A fitted model's guesses:

ML-r2SCAN run on orthorhombic DyPdAu2 in Pmmn, no. 59, (001) facet finished: specific surface energy = 1.12 J m⁻²
ML-r2SCAN+rVV10 run on monolayer PtTe2 on PtTe finished: unrelaxed W_sep = 0.45 J m⁻²
ML-r2SCAN run on Be5Sb2Te4 in Pnma finished: ΔEf = -0.29 eV per atom
ML-r2SCAN run on monoclinic strontium hafnium sulfide (SrHfS3) in C2/m, no. 12, neutral S vacancy (VS), S-rich finished: E_f = 3.88 eV
ML-r2SCAN+rVV10 run on monoclinic AsGa2O6 in C2, no. 5 finished: estimated E_gap = 2.17 eV
ML-r2SCAN+rVV10 run on amorphous niobium tin oxide (Nb0.53Sn0.47O2.265) (remark: a learned potential made the glass) finished: elastic modulus (E) = 94 GPa
ML-r2SCAN run on Si3Pd8Au in R3m finished: estimated E_gap = 0.00 eV
an ML model of a dielectric-dependent hybrid with spin–orbit coupling run on LaLuO3/K0.5Ag0.5Ta0.75Sb0.25O3 on NdGaO3(001) (remark: this method failed a lab check) finished: Ev(LaLuO3) - Ev(K0.5Ag0.5Ta0.75Sb0.25O3) = 0.49 eV